Estimates for ideal, clean interfaces

cubic TaC (100)/rock-salt NaI (100) | ML-predicted r²SCAN+rVV10 (remark: this method failed a lab check: work of separation) | interfacial work of separation: 0.45 J/m²
hexagonal Mg (10-11)/tetragonal TaP (103) | ML-predicted r²SCAN+rVV10 | interfacial work of separation: 1.86 J/m²
Pm-3m Ti3InN(100) on Pm-3m TbZn(110) | ML-predicted r²SCAN+rVV10 | interfacial work of separation: 2.79 J/m²
cubic TmMg (100)/orthorhombic SrCaGe (100) | ML-predicted r²SCAN+rVV10 (remark: this method failed a lab check: work of separation) | interfacial work of separation: 1.28 J/m²
fcc Pt (100)/tetragonal V3B2 (110) | ML-predicted r²SCAN+rVV10 | interfacial work of separation: 6.35 J/m²
L10 NbIr (101)/scheelite-type CaZnF4 (101) | ML-predicted r²SCAN+rVV10 (remark: this method failed a lab check: work of separation) | interfacial work of separation: 1.84 J/m²
trirutile Bi2MgO6 (100)/tetragonal AgTaF6 (001) | ML-predicted r²SCAN+rVV10 | interfacial work of separation: 0.73 J/m²
C15 LuIr2 (100)/trigonal SiTe2 (01-11) | ML-predicted r²SCAN+rVV10 | interfacial work of separation: 2.89 J/m²